# Machine-learning estimates (not simulated directly)

When Ge$_3$Pa$_2$O$_8$ [C2/m, monoclinic] is calculated with ML-r2SCAN+U, the hole mass is 1.67 m_e.
When MnAl$_2$Se$_3$S [P1, triclinic] is calculated with ML-r²SCAN, the hole mass is 3.3 m_e.
When Na2CeCl6 [P321, no. 150] is calculated with ML-r²SCAN, the hole mass is 7.6 m_e.
We ran ML-r²SCAN on TbSI [P4/nmm, tetragonal] and found that its hole mass is 0.79 m_e.
We ran ML-r2SCAN+U+rVV10 on Ca$_2$MnCl$_6$ [R$\bar{3}$, rhombohedral] and found that its hole mass is 6.7 m_e.
We ran ML-r2SCAN+rVV10 on C$_{15}$H$_{11}$AsSb [Cmc2$_1$, orthorhombic] and found that its hole mass is 5.1 m_e.
We ran ML-r2SCAN+rVV10 on Cd$_2$LuS$_3$Br [P$\bar{1}$, triclinic] and found that its hole mass is 1.12 m_e.
We ran ML-r²SCAN on K$_3$BiF$_8$ [C2/c, monoclinic] and found that its hole mass is 16.8 m_e.
When K$_2$Mg(SO$_4$)$_2$·4H$_2$O [P2$_1$/c, monoclinic] is calculated with ML-r²SCAN, the hole mass is 26.0 m_e.
We ran ML-r2SCAN+rVV10 on C$_4$H$_5$N$_3$S [P$\bar{1}$, triclinic] and found that its hole mass is 5.8 m_e.
We ran ML-r2SCAN+rVV10 on C$_6$Cu$_4$BF$_3$Se$_2$ [P$\bar{1}$, triclinic] and found that its hole mass is 1.19 m_e.
When K$_2$LaAsW$_4$O$_{17}$ [Ibca, orthorhombic] is calculated with ML-r²SCAN, the hole mass is 5.3 m_e.